# Approximate values from a learned model for real and hypothetical materials (not first-principles results)

When Ba2YTi18 [P4/mmm] is calculated with ML-r2SCAN meta-GGA, the elastic constant C33 is 92 GPa.